Learned estimates of DFT results for real and hypothetical materials (not calculations).

With ML-r2SCAN, we obtain for Re3La on an a-Al2O3 substrate (remark: a learned potential made the glass) an unrelaxed work of separation of 2.29 J/m2.
Calculations on Tl3Zr on an a-SiO2 substrate with ML-r2SCAN (remark: a learned potential made the glass) yield an unrelaxed work of separation of 0.14 J/m2.
Calculations on Ru3Ba on an a-ZrO2 substrate with ML-r2SCAN (remark: a learned potential made the glass) yield an unrelaxed work of separation of 2.07 J/m2.
With ML-r2SCAN, we obtain for Sc3Pd on an a-SiO2 substrate (remark: a learned potential made the glass) an unrelaxed work of separation of 3.39 J/m2.
Calculations on Ni3W on an a-HfSiO4 substrate with ML-r2SCAN (remark: a learned potential made the glass) yield an unrelaxed work of separation of 1.02 J/m2.
Calculations on crystalline Hf3Au on an a-ZrO2 substrate with ML-r2SCAN (remark: a learned potential made the glass) yield an unrelaxed work of separation of 4.36 J/m2.
Calculations on crystalline Hf3NbC4 on an a-ZrO2 substrate, with 4.5 O/nm² at the interface with ML-r2SCAN (remark: a learned potential made the glass) yield an unrelaxed work of separation of 4.13 J/m2.
Calculations on NiTl on an a-HfSiO4 substrate, with 4.5 O/nm² at the interface with ML-r2SCAN (remark: a learned potential made the glass) yield an unrelaxed work of separation of 1.10 J/m2.
With ML-r2SCAN, we obtain for largely disordered Sc3Ni on an a-Al2O3 substrate (remark: a learned potential made the glass) an unrelaxed work of separation of 4.47 J/m2.
Calculations on Cr3Bi on amorphous Al2O3 with ML-r2SCAN (remark: a learned potential made the glass) yield an unrelaxed work of separation of 0.30 J/m2.
With ML-r2SCAN, we obtain for Ca3Mn on amorphous Al2O3 (remark: a learned potential made the glass) an unrelaxed work of separation of 2.78 J/m2.
Calculations on crystalline WLa on an a-HfO2 substrate with ML-r2SCAN (remark: a learned potential made the glass) yield an unrelaxed work of separation of 3.13 J/m2.
With ML-r2SCAN, we obtain for Tl3W on an a-SiO2 substrate (remark: a learned potential made the glass) an unrelaxed work of separation of 0.14 J/m2.
Calculations on crystalline Cr3Ni on an a-ZrO2 substrate, with 4.5 O/nm² at the interface with ML-r2SCAN (remark: a learned potential made the glass) yield an unrelaxed work of separation of 2.89 J/m2.
With ML-r2SCAN, we obtain for crystalline Mo3TaN4 on an a-ZrO2 substrate (remark: a learned potential made the glass) an unrelaxed work of separation of 2.41 J/m2.
With ML-r2SCAN, we obtain for crystalline NbWC2 on an a-Al2O3 substrate (remark: a learned potential made the glass) an unrelaxed work of separation of 1.10 J/m2.
Calculations on crystalline NbAlN2 on amorphous HfO2 with ML-r2SCAN (remark: a learned potential made the glass) yield an unrelaxed work of separation of 2.95 J/m2.
With ML-r2SCAN, we obtain for Cu3Rh on amorphous SiO2 (remark: a learned potential made the glass) an unrelaxed work of separation of 0.55 J/m2.
Calculations on Mg3Si on amorphous ZrO2 with ML-r2SCAN (remark: a learned potential made the glass) yield an unrelaxed work of separation of 2.20 J/m2.
With ML-r2SCAN, we obtain for crystalline RuSc on amorphous HfO2 with 7 O/nm² between them (remark: a learned potential made the glass) an unrelaxed work of separation of 3.97 J/m2.
Calculations on crystalline SnZrS2 on amorphous Al2O3 with 4.5 O/nm² between them with ML-r2SCAN (remark: a learned potential made the glass) yield an unrelaxed work of separation of 2.84 J/m2.
Calculations on GaTl on an a-ZrO2 substrate with ML-r2SCAN (remark: a learned potential made the glass) yield an unrelaxed work of separation of 0.40 J/m2.
With ML-r2SCAN, we obtain for Ca3Y on an a-Al2O3 substrate (remark: a learned potential made the glass) an unrelaxed work of separation of 3.16 J/m2.
Calculations on largely disordered Tl3Mg on amorphous HfO2 with 7 O/nm² between them with ML-r2SCAN (remark: a learned potential made the glass) yield an unrelaxed work of separation of 3.18 J/m2.
Calculations on crystalline Ti3YN4 on an a-HfO2 substrate with ML-r2SCAN (remark: a learned potential made the glass) yield an unrelaxed work of separation of 1.99 J/m2.
With ML-r2SCAN, we obtain for largely disordered Ir3Hf on an a-HfO2 substrate, with 4.5 O/nm² at the interface (remark: a learned potential made the glass) an unrelaxed work of separation of 3.88 J/m2.
Calculations on TaV on an a-Al2O3 substrate with ML-r2SCAN (remark: a learned potential made the glass) yield an unrelaxed work of separation of 3.13 J/m2.
With ML-r2SCAN, we obtain for AuCu on an a-Al2O3 substrate (remark: a learned potential made the glass) an unrelaxed work of separation of 0.79 J/m2.
Calculations on Ni3Bi on an a-HfO2 substrate with ML-r2SCAN (remark: a learned potential made the glass) yield an unrelaxed work of separation of 0.32 J/m2.
Calculations on Al3Ga on an a-HfO2 substrate, with 2 O/nm² at the interface with ML-r2SCAN (remark: a learned potential made the glass) yield an unrelaxed work of separation of 2.64 J/m2.
With ML-r2SCAN, we obtain for Y on amorphous Al2O3 with 7 O/nm² between them (remark: a learned potential made the glass) an unrelaxed work of separation of 3.22 J/m2.
Calculations on Tc3Sb on an a-ZrO2 substrate with ML-r2SCAN (remark: a learned potential made the glass) yield an unrelaxed work of separation of 0.64 J/m2.